Surrogate-model predictions

α-Al2O3 (R-3c), F on O's site next to P on O's site | ML-estimated HSE06 (remark: shallow levels aren't counted) | transition level above valence band (+2/+1) 2.35 eV
wurtzite GaN (P63mc), interstitial Be next to interstitial Ga | surrogate HSE06 (remark: shallow levels aren't counted) | transition level above valence band (+2/+1) 2.59 eV